# ML estimates for possibly hypothetical materials (not calculations)

ML-r2SCAN+rVV10 run on amorphous Sb20Se68Zr12 (remark: a learned potential made the glass) finished: mass per unit volume = 5.02 g/cm^3
ML-r2SCAN run on PrTh4C5 in I4/m finished: formation energy = -0.28 eV/atom